Estimates, from a fitted model

Each compound, then its ML-estimated thermal conductivity [W/(m K)]
TlCuF2 | 0.67
Cd2Ge | 12.1
KSbTe2 | 0.80
Hf0.2Ti0.8Se2 | 2.64
Ru0.04Nb0.96O0.89N | 7.6
MgCu2S | 16.5
Te0.79Se0.21 | 1.22
MgCd(FeO2)4 | 5.4
CrTe3O | 1.64
Cs3TiMn3SO17 | 1.29
Co2Ho3N5 | 6.1
Cu0.55Ag0.4In0.94Ga0.06Te2 | 1.59
ordered Ba3Al1.5Ga0.5Sb1.5P2.5 | 1.01
Mg3InTe4F | 1.09
Sr4HoSc3O10 (Cm) | 1.66
NaY0.39Lu0.61F4 | 3.35
B0.98O0.02 | 61
KSr3NbO6 | 1.28
LaCoSb | 1.76
Na12S13Sb4 | 1.02
Sr9Hf3Sn2Se19 | 0.59
SiSbN (#216) | 15.7
La4Fe(GdO5)2 (#57) | 1.69
Rb2Sn4O9 | 3.89